Approximate values: calculated results with some random noise added.

The entry for vacancy-assisted diffusion of substitutional Ti on Ag sites in fcc metallic silver records the approximate r²SCAN highest solute-jump saddle-point energy E_sp as 0.75 eV.
System: N on O's site next to Y on Zr's site in ZrSiO4 (I41/amd); functional: approximate HSE; association energy (positive if bound) for neutral pair from neutral constituents: 1.39 eV.
Turning to Ru hopping between interstitial positions in rutile titanium(IV) oxide (q = +2) (remark: The test that the top is a first-order saddle didn't settle), the approximate HSE migration energy barrier along the [0 0 1] direction amounts to 3.5 eV.
According to approximate r²SCAN, the energy with respect to the main interfacial site when replacing gallium in the first atomic layer of GaAs for Fe_Al or Fe_Ga at the Al0.25Ga0.75As/GaAs(001) interface (1.56×10¹⁴ cm⁻²) equals -0.02 eV.
The approximate r²SCAN (VASP, on a learned potential's structure, cutoff ev: 450, mesh ang: 32, semicore: True) value of the segregation energy per point defect for the Mo Σ27(552) GB with interstitial C at site 2 and S substituting for Mo at the compressed site is -2.36 eV.
The table lists the approximate HSE association energy (positive if bound) for neutral pair from neutral constituents for the (V_Ca–La_Ca) defect complex in fluorite calcium difluoride (remark: the host may rearrange around v_Ca(0)) as 7.48 eV.
The interface segregation energy E_seg with respect to bulk Ge for Li as an interstitial at the interface of Si0.5Ge0.5 on Ge(001) (1.55×10¹⁴ per cm²) (remark: the alloy is an ordered stand-in), according to approximate r²SCAN, is -0.1 eV.
Within approximate HSE, the metastable (0/-) CTL below the CBM for C on O's site next to Y on Hf's site in monoclinic HfO2 (P21/c) comes to 2.80 eV.
Based on approximate r²SCAN, the highest solute-jump saddle-point energy E_sp for vacancy-assisted diffusion of substitutional La on Y sites in bixbyite yttrium sesquioxide (q = -3) is estimated at about 2.5 eV.
For the highest solute-jump saddle-point energy E_sp for vacancy-assisted diffusion of substitutional Pd on Ta sites in rock salt tantalum(IV) carbide (remark: The lowest form has the vacancy as far from the guest as the definition allows, so they may repel, and be kept together only by the definition), the approximate r²SCAN value is 1.70 eV.
System: an interstitial Li atom at the Si0.5Ge0.5-on-Ge(001) interface (0.78×10¹⁴ cm⁻²) (remark: the alloy is an ordered stand-in); functional: approximate r²SCAN; segregation energy E_seg from the Si0.5Ge0.5 interior: 0.05 eV.
In approximate HSE, the (+/0) CTL below the CBM associated with the (N_O–In_Ga) defect complex in monoclinic gallium sesquioxide is about 2.11 eV.
Approximate r²SCAN+rVV10 with HSE06 band edges predicts the p-SBH for orthorhombic platinum dioxide (100) with a hexagonal vanadium aluminum carbide (0001) overlayer (remark: this method failed a lab check: a barrier's change between two metals on one substrate) to be about 0.5 eV.
According to approximate HSE, the (+/-) CTL above the VBM for the (V_O–K_Sn) defect complex in alpha-tin(II) oxide (P4/nmm, #129) (remark: at or just beyond a band edge in HSE06) equals about 1.03 eV.
Approximate r²SCAN Gibbs energy of GB segregation for the Mo(Rh) alloy at 400 K: -1.40 eV.
